Surrogate-model predictions

monoclinic AlNbO<sub>4</sub>(001) deposited on stannite Ag<sub>2</sub>ZnSnS<sub>4</sub>(110)
functional: ML-predicted r2SCAN+rVV10
W<sub>sep</sub>: 0.46 J/m2

C40 TaGe<sub>2</sub>(0001) deposited on rhombohedral ZnSnF<sub>6</sub>(01-12)
functional: ML-predicted r2SCAN+rVV10
remark: this method failed a lab check: work of separation
W<sub>sep</sub>: 1.02 J/m2

CsCl-type HoHg(100) deposited on cubic PbS(110)
functional: ML-predicted r2SCAN+rVV10
remark: this method failed a lab check: work of separation
W<sub>sep</sub>: 2.38 J/m2

cubic Ca(110) deposited on monoclinic Sr<sub>2</sub>B<sub>2</sub>O<sub>5</sub>(100)
functional: ML-predicted r2SCAN+rVV10
remark: this method failed a lab check: work of separation
W<sub>sep</sub>: 0.75 J/m2

cubic AgBr(100) deposited on rhombohedral Al<sub>4</sub>C<sub>3</sub>(0001)
functional: ML-predicted r2SCAN+rVV10
W<sub>sep</sub>: 0.62 J/m2

Pbam Ru5Si3(110) on I-42d CuAlSe2(110)
functional: ML-predicted r2SCAN+rVV10
remark: this method failed a lab check: work of separation
W<sub>sep</sub>: 2.22 J/m2

Ag(111) on MoC(10−11) (tungsten carbide structure)
functional: ML-predicted r2SCAN+rVV10
remark: this method has passed no lab check, and failed one on pairs that react
W<sub>sep</sub>: 2.35 J/m2

fcc Co(100) deposited on orthorhombic Si<sub>2</sub>N<sub>2</sub>O(100)
functional: ML-predicted r2SCAN+rVV10
remark: this method failed a lab check: work of separation
W<sub>sep</sub>: 2.27 J/m2

tetragonal VNi<sub>3</sub>(112) deposited on TiO<sub>2</sub>(100) (P4<sub>2</sub>/mnm)
functional: ML-predicted r2SCAN+rVV10
remark: this method failed a lab check: work of separation
W<sub>sep</sub>: 1.65 J/m2

P4/mbm V3B2(100) on Pnma GeSe(100)
functional: ML-predicted r2SCAN+rVV10
remark: this method failed a lab check: work of separation
W<sub>sep</sub>: 3.33 J/m2

bcc Li(111) deposited on tetragonal SrNb<sub>4</sub>O<sub>6</sub>(001)
functional: ML-predicted r2SCAN+rVV10
W<sub>sep</sub>: 1.78 J/m2

I-42d CuAlSe2(103) on R-3m B6O(01-12)
functional: ML-predicted r2SCAN+rVV10
W<sub>sep</sub>: 1.53 J/m2

β-Mg<sub>2</sub>Si(110) deposited on PbFCl-type BaHCl(001)
functional: ML-predicted r2SCAN+rVV10
W<sub>sep</sub>: 0.58 J/m2

tetragonal MnPd(110) deposited on tetragonal GeO<sub>2</sub>(100)
functional: ML-predicted r2SCAN+rVV10
remark: this method failed a lab check: work of separation
W<sub>sep</sub>: 1.55 J/m2

tetragonal CoGa<sub>3</sub>(100) deposited on B2 ErMg(110)
functional: ML-predicted r2SCAN+rVV10
W<sub>sep</sub>: 2.83 J/m2

fcc Au(100) deposited on C15 LuIr<sub>2</sub>(111)
functional: ML-predicted r2SCAN+rVV10
W<sub>sep</sub>: 3.35 J/m2

In(101)/TaN-ended tungsten carbide-type TaN(10−11) interface
functional: ML-predicted r2SCAN+rVV10
remark: this method has passed no lab check, and failed one on pairs that react
W<sub>sep</sub>: 2.08 J/m2

orthorhombic red lead (100) on cubic potassium hexachloroplatinate (110)
functional: ML-predicted r2SCAN+rVV10
W<sub>sep</sub>: 0.34 J/m2

hexagonal Hf(10-10) deposited on 6H SiC(10-10)
functional: ML-predicted r2SCAN+rVV10
remark: this method failed a lab check: work of separation
W<sub>sep</sub>: 5.31 J/m2

rhombohedral B(01-12) deposited on cubic K<sub>2</sub>SnCl<sub>6</sub>(100)
functional: ML-predicted r2SCAN+rVV10
W<sub>sep</sub>: 0.54 J/m2

hexagonal Mg(0001) deposited on scheelite-type CaZnF<sub>4</sub>(101)
functional: ML-predicted r2SCAN+rVV10
remark: this method failed a lab check: work of separation
W<sub>sep</sub>: 1.5 J/m2

C15 YRh<sub>2</sub>(110) deposited on trigonal Ag<sub>2</sub>F(01-11)
functional: ML-predicted r2SCAN+rVV10
W<sub>sep</sub>: 2.85 J/m2

cubic TaN(100) deposited on cubic Rb<sub>3</sub>AuO(110)
functional: ML-predicted r2SCAN+rVV10
remark: this method failed a lab check: work of separation
W<sub>sep</sub>: 0.36 J/m2

tetragonal BaTe<sub>3</sub>(100) deposited on tetragonal Ga<sub>2</sub>Te<sub>5</sub>(100)
functional: ML-predicted r2SCAN+rVV10
W<sub>sep</sub>: 0.38 J/m2

monoclinic Cu<sub>2</sub>SiSe<sub>3</sub>(010) deposited on orthorhombic Rb<sub>2</sub>PtS<sub>2</sub>(013)
functional: ML-predicted r2SCAN+rVV10
W<sub>sep</sub>: 0.74 J/m2

rhombohedral As(0001) deposited on orthorhombic FeAl<sub>6</sub>(111)
functional: ML-predicted r2SCAN+rVV10
W<sub>sep</sub>: 0.94 J/m2

CrB-type TaB(111) deposited on tetragonal Ti<sub>2</sub>N(110)
functional: ML-predicted r2SCAN+rVV10
W<sub>sep</sub>: 4.27 J/m2

bcc K(111) deposited on hexagonal Tc(0001)
functional: ML-predicted r2SCAN+rVV10
W<sub>sep</sub>: 1.19 J/m2

tetragonal NbTe<sub>4</sub>(100) deposited on cubic TiN(100)
functional: ML-predicted r2SCAN+rVV10
W<sub>sep</sub>: 0.88 J/m2

P4/nmm Ta2Se(001) on P63/mmc AgCoO2(0001)
functional: ML-predicted r2SCAN+rVV10
remark: this method failed a lab check: work of separation
W<sub>sep</sub>: 1.11 J/m2

Pbcn FeAl3Si2(110) on F-43m SiC(110)
functional: ML-predicted r2SCAN+rVV10
remark: this method failed a lab check: work of separation
W<sub>sep</sub>: 2.8 J/m2

Pnma Cr3C2(001) on I-4 Cu2ZnSnSe4(100)
functional: ML-predicted r2SCAN+rVV10
remark: this method failed a lab check: work of separation
W<sub>sep</sub>: 2.38 J/m2